Estimated by a model fitted to DFT

* zircon-type hafnium orthosilicate, interstitial Mo diffusion, charge state +1: ML-estimated HSE06 migration barrier 1.09 eV
* 3C-silicon carbide, interstitial Ti diffusion, charge state +1: ML-HSE06 migration barrier 2.19 eV
* wurtzite aluminum nitride, interstitial Ar diffusion, charge state 0: surrogate HSE06 migration barrier 0.98 eV
* monoclinic hafnium dioxide, interstitial vanadium diffusion, charge state +2: estimated HSE06 migration barrier 3 eV
* Cu (Fm-3m), Sc migration by the vacancy mechanism, fcc, on Cu's site, paired with a vacancy of Cu: ML-estimated r2SCAN migration barrier 0.82 eV
* α-quartz silicon dioxide, O-vacancy-assisted migration of O-site Te, charge state +1: ML-HSE06 migration barrier 4.62 eV
* rutile stannic oxide, interstitial Pt diffusion, charge state +1: ML-predicted HSE06 migration barrier 0.66 eV
* Al2O3 (C2/m), Ta migration by the interstitial mechanism, θ-phase, charge 0: estimated r2SCAN migration barrier 0.58 eV
* bcc niobium metal, Nb-vacancy-assisted migration of Nb-site B: estimated r2SCAN migration barrier 1.17 eV
* orthorhombic yttrium trifluoride, interstitial N diffusion, charge state -1: surrogate r2SCAN migration barrier 0.83 eV
* ordered crystalline IGZO, interstitial vanadium diffusion, charge state +5: ML-predicted HSE06 migration barrier 1.63 eV
* ZnSe (F-43m), Zr migration by the interstitial mechanism, zinc-blende, charge +4: estimated r2SCAN migration barrier 1.84 eV
* monoclinic zirconium oxide, interstitial Mo diffusion, charge state +3: estimated r2SCAN migration barrier 2.44 eV
* zinc-blende aluminum arsenide, interstitial W diffusion, charge state +3: ML-predicted r2SCAN migration barrier 1.74 eV
* zinc-blende gallium(III) phosphide, interstitial Mo diffusion, charge state +1: ML-r2SCAN migration barrier 1.1 eV
* diamond-cubic carbon, interstitial As diffusion, charge state 0: ML-predicted HSE06 migration barrier 4.33 eV
* wurtzite beryllia, Be-vacancy-assisted migration of Be-site Lu, charge state -1: surrogate r2SCAN migration barrier 2.49 eV
* rock-salt magnesia, interstitial Cr diffusion, charge state +2: ML-predicted r2SCAN migration barrier 0.65 eV
* wurtzite zinc(II) oxide, O-vacancy-assisted migration of O-site P, charge state -1: estimated r2SCAN migration barrier 2.88 eV
* bixbyite yttrium(III) oxide, interstitial Si diffusion, charge state -2: ML-r2SCAN migration barrier 1.57 eV
* zinc-blende ZnS, interstitial Ru diffusion, charge state +4: surrogate HSE06 migration barrier 1.56 eV
* zinc-blende gallium(III) arsenide, interstitial W diffusion, charge state +4: ML-predicted r2SCAN migration barrier 1.7 eV
* zinc-blende indium(III) phosphide, interstitial Mo diffusion, charge state +1: ML-predicted r2SCAN migration barrier 0.98 eV
* rhombohedral lanthanum aluminum oxide, interstitial Sn diffusion, charge state +2: ML-HSE06 migration barrier 1.44 eV